Sr2TlGaI4 in P2/m
functional: ML-HSE06
predicted band gap: 2.92 eV

Ba3Ti6Ga3Mo2Ir7 in Pm
functional: ML-r2SCAN
plasma frequency: 2.14 eV

orthorhombic Ca3GaN3 in Pnma, no. 62
functional: ML-r2SCAN
predicted band gap: 1.90 eV

arsenic-selenium-sulfur glass (4 at.% As, 63 at.% Se and 33 at.% S)
functional: ML-r2SCAN with HSE06's shift
remark: a learned potential made the glass; this method failed a lab check
predicted Tauc gap: 1.70 eV

Zr3GeO8(001) covered by titanium digermanide (010)
functional: ML-r2SCAN+rVV10
remark: this method failed a lab check
work of separation: 1.21 J/m²

rhombohedral HoOF, F vacancy (V_F)
functional: ML-DD-RSH-CAM
remark: further charges may be stable; 4f levels left out
transition level above valence band (+1/0): 6.53 eV

triclinic GdSn3(BF4)8 in P-1, no. 2
functional: ML-r2SCAN+rVV10
predicted band gap: 2.96 eV

triclinic Pb5Ti5O14 in P1, no. 1, F atom occupying an O lattice site (F_O)
functional: ML-HSE06
remark: further charges may be stable
transition level above valence band (+1/0): 0.91 eV

cubic Nb6WSn in Pm-3, no. 200
functional: ML-r2SCAN
predicted band gap: 0.00 eV

AlAs0.4375Sb0.5625/In0.6875Al0.3125As heterojunction, coherently strained to (001)-oriented GaSb
functional: ML-HSE06 + SOC
remark: this method failed a lab check
electron barrier from the first layer into the second: -0.71 eV

tetragonal Co2IrO4 in P-4m2, no. 115
functional: ML-HSE06
predicted band gap: 0.60 eV

lanthanum monoselenide in contact with 6H-SiC(0001)
functional: ML-r2SCAN
interface energy: 2.10 J/m²